These calculated values have been blurred a little, so none is exact

Within approximate HSE06, the Mg–Ta complex (Mg_Hf–Ta_Hf) in monoclinic HfO2 in P21/c, No. 14 is found to have an association energy (energy cost of separating the pair) for Mg_Hf^{2-} + Ta_Hf^{0} ⇌ (Mg_Hf–Ta_Hf)^{2-} of 0.47 eV.